Rb3Zn2CdIn2I11 (space group Fdd2) was studied in ML-HSE06, where its estimated bandgap energy equals 2.98 eV.
Within ML-r²SCAN+rVV10, Ag6Au2Se3S (space group C2) is found to have a bulk modulus B0 of 52 GPa.
Within ML-r2SCAN, Ca3TlN3 (space group P6_3/m) is found to have a clamped-ion permittivity ε∞ computed with the r2SCAN functional of 7.59.
Interstitial H in Cd3ZnTe4 (space group I-42m) was studied in an ML model of the study of a defect (r²SCAN, against HSE06's band edges) (remark: further charges may be stable), where its E_form (mid-gap Fermi level, growth conditions favoring the defect) equals 1.98 eV.
Within ML-r2SCAN, the AuCu3/Si(001) interface is found to have a specific interfacial energy of 0.76 J/m².
Fe_Zn in Zn3BeTe4 (space group I-42m) was studied in ML-HSE06 (remark: further charges may be stable), where its acceptor ionization energy (0/−1) equals 1.69 eV.
CSb7 (space group R3m) was studied in ML-r2SCAN, where its formation enthalpy equals 0.16 eV atom⁻¹.
Within ML-r²SCAN+rVV10, amorphous Si86Ti14 oxide (remark: a learned potential made the glass) is found to have a Young modulus of 63 GPa.